Machine-learning estimates, not calculations

## P4/nmm TaMoN(001) on P63/mmc SrCuAs(0001)
estimated r2SCAN+rVV10 results
remark: this method failed a lab check: work of separation
ideal work of separation: 0.72 J m-2

## cubic ZnS (100)/orthorhombic SrBi₂Ta₂O₉ (100)
estimated r2SCAN+rVV10 results
ideal work of separation: 1.54 J m-2